Estimated by a model fitted to DFT

With ML-r²SCAN+rVV10, we obtain for trigonal TiSe₂(0001) grown on cubic LaNi₂(111) an ideal work of separation of 1.7 J/m².
With ML-r²SCAN+rVV10, we obtain for F-43m InAs(110) on P63/mmc LaSeF(10-10) an ideal work of separation of 0.4 J/m².
With ML-r²SCAN+rVV10, we obtain for hexagonal TaSi₂(0001) grown on cubic RuAl(110) an ideal work of separation of 4.9 J/m².
With ML-r²SCAN+rVV10, we obtain for fcc Pb(111) grown on orthorhombic LaYO₃(110) (remark: this method failed a lab check: work of separation) an ideal work of separation of 0.7 J/m².
With ML-r²SCAN+rVV10, we obtain for tetragonal V₈N(100) grown on trigonal TiSe₂(0001) an ideal work of separation of 2.6 J/m².
Calculations on P6/mmm FeSn(10-10) on Pm-3m Cu3Au(110) with ML-r²SCAN+rVV10 yield an ideal work of separation of 2.4 J/m².
With ML-r²SCAN+rVV10, we obtain for C2/m CoGe(110) on F-43m NiMnSb(111) an ideal work of separation of 3.4 J/m².
With ML-r²SCAN+rVV10, we obtain for cubic Li₂S(110) grown on cubic BeS(110) an ideal work of separation of 0.3 J/m².
With ML-r²SCAN+rVV10, we obtain for P-3m1 Sb2Te(0001) on I4/mmm Ca4P2O(001) (remark: this method failed a lab check: work of separation) an ideal work of separation of 0.4 J/m².
Calculations on orthorhombic Mo₂C(010) grown on triclinic Ca₂V₂O₇(101) with ML-r²SCAN+rVV10 (remark: this method failed a lab check: work of separation) yield an ideal work of separation of 1.9 J/m².
Calculations on Pnma Ni2Si(001) on P3221 SiO2(10-10) with ML-r²SCAN+rVV10 (remark: this method failed a lab check: work of separation) yield an ideal work of separation of 2.6 J/m².
Calculations on trigonal Nd₂O₂S(0001) grown on tetragonal AgGaSe₂(101) with ML-r²SCAN+rVV10 yield an ideal work of separation of 0.6 J/m².